zirconium nickel chromium oxide (ZrNiCr2O8) (#4) by ML-r²SCAN+U+rVV10 → magnetisation μ0M 0.177 T
potassium gallium aluminum sulfide (K2GaAlS4) (#82), (102) slab, from the bulk band edges by ML-HSE06 → conduction band minimum below the vacuum level 1.73 eV